Properties predicted by machine learning for possibly hypothetical materials.

With ML-HSE06 + spin-orbit coupling, we obtain for the Si/GaAs heterojunction, strained to Ge (110) (remark: this method failed a lab check) a hole barrier from the first layer into the second of -0.06 eV.
With ML-r2SCAN with HSE06 band edges, we obtain for O-site Cl in monoclinic palladium selenate (C2/c) (remark: further charges may be stable) a transition level above valence band (+1/0) of 0.68 eV.
With ML-HSE06, we obtain for rhombohedral SnLi4P10 (R3m) a predicted band gap of 0.97 eV.
With ML-r2SCAN+rVV10 with HSE06 band edges, we obtain for H in an interstitial position in monoclinic rhenium triiodide (P21/m) (remark: further charges may be stable) a transition level above valence band (+1/0) of 0.54 eV.
Calculations on P4/mmm TiAl(001) on Pm-3m RbHgF3(110) with ML-r2SCAN+rVV10 with HSE06 band edges (remark: this method failed a lab check) yield an electron barrier of -0.05 eV.
With ML-r2SCAN with HSE06's shift, we obtain for amorphous Al62La33Ti5 oxide (remark: a learned potential made the glass; this method failed a lab check) a predicted Tauc gap of 4.89 eV.
Calculations on a Tl-on-F antisite defect in monoclinic TlK3Cs2F6 (C2/m) with ML-r2SCAN with HSE06 band edges (remark: further charges may be stable) yield a transition level above valence band (0/-1) of 3.64 eV.
With ML-r2SCAN+rVV10, we obtain for monoclinic ZnTlCsCl4 (P21/m) a mean electron effective mass of 0.87 m_e.
With ML-r2SCAN+rVV10, we obtain for a film of Rh(111) (Fm-3m) on Cs2PtCl6(110) (Fm-3m), lattice match 2 (remark: this method failed a lab check) a work of separation of 0.78 J/m².
With ML-r2SCAN, we obtain for the (301) surface of orthorhombic CuOsY (Imma) a surface energy of 1.76 J/m2.
With ML-r2SCAN, we obtain for TlAs (P63mc) a plasma energy in r2SCAN of 0.54 eV.
With ML-r2SCAN+rVV10, we obtain for a film of SrPd2(111) (Fd-3m) on ZrGeO4(112) (I41/a) (remark: this method failed a lab check) a work of separation of 2.19 J/m².
Calculations on Li on Zn's site in ZnAl2Te4 (I-4) (in the growth that favours it most) with ML-r2SCAN+rVV10 with HSE06 band edges (remark: further charges may be stable) yield a formation energy with Fermi level in mid gap of -0.08 eV.
Calculations on monoclinic ordered Hf0.25Ti0.75O2 (Pc) with ML-HSE06 yield an electronic permittivity of 5.45.
With ML-r2SCAN, we obtain for monoclinic Si4Ge3Cl6O5 (P21) (temperature: 300 K) an isotopically pure lattice thermal conductivity of 0.74 W/(m K).
With ML-r2SCAN, we obtain for the (111) surface of Ba2GaTaO6 (Fm-3m) (from the bulk band edges) an ionization energy of 4.79 eV.
With ML-r2SCAN+rVV10, we obtain for amorphous Ge0.13Te0.06S0.81 (remark: a learned potential made the glass) a Young's modulus of 11.4 GPa.
Calculations on tetragonal GaScHfO5 (P-4) with ML-r2SCAN yield a shear modulus of 77 GPa.
Calculations on the (01-12) surface of rhombohedral Cl2BP7F24 (R3m) with ML-r2SCAN+rVV10 yield a surface energy of 0.10 J/m2.
With ML-r2SCAN+rVV10, we obtain for amorphous In0.74Hf0.21Ga0.05O1.605 (remark: a learned potential made the glass) a formation energy of -2.25 eV/atom.
Calculations on tetragonal Cu4Pd4Sb (I4/mmm) with ML-r2SCAN yield a plasma frequency of 5.60 eV.
With ML-r2SCAN+rVV10, we obtain for amorphous Ta60Si21Ba19 oxide (remark: a learned potential made the glass) a density of 6.27 g/cm³.
With ML-r2SCAN with HSE06 band edges, we obtain for Ni3B on ZnO(10-10) (remark: this method failed a lab check) an electron barrier of -0.01 eV.
With ML-r2SCAN+rVV10, we obtain for orthorhombic Ga2ZnSrS5 (Pca21) (remark: without LO-TO splitting) a highest zone-center phonon frequency of 419 cm-1.